N7O5F11 (C2) was studied in ML-r2SCAN meta-GGA, where its CBM effective mass equals 13.3 m_e.
YTa2Al2IO9 (P-1) was studied in ML-r²SCAN+rVV10, where its CBM effective mass equals 2.52 m_e.
C20H12Cl2AgCo2 (P21) was studied in ML-r²SCAN+rVV10, where its CBM effective mass equals 8.0 m_e.
KLi2AsS4 (I-42m) was studied in ML-r²SCAN+rVV10, where its CBM effective mass equals 0.66 m_e.
Y2S4O11 (C2/c) was studied in ML-r2SCAN meta-GGA, where its CBM effective mass equals 3.7 m_e.
ZnGaO(NO3) (Pnma) (carriers: electrons) was studied in ML-HSE06 with spin-orbit coupling where it matters, where its CBM effective mass equals 2.8 m_e.
Within ML-r²SCAN+rVV10, O12H22Au4 (P-1) is found to have a CBM effective mass of 1.13 m_e.
Ca2GaAlI8 (Pnma) was studied in ML-r2SCAN meta-GGA, where its CBM effective mass equals 1.26 m_e.
Li3ZrCl7 (Cm) was studied in ML-r²SCAN+rVV10, where its CBM effective mass equals 4.9 m_e.
Within ML-r2SCAN meta-GGA, Li2Ca(SeO4)2 (C2/c) is found to have a CBM effective mass of 0.67 m_e.
Within ML-r²SCAN+rVV10, KNaTl2F8 (I-4) is found to have a CBM effective mass of 0.64 m_e.
Within ML-r²SCAN+U, Ba3FeCoCu2F17 (P1) is found to have a CBM effective mass of 14.2 m_e.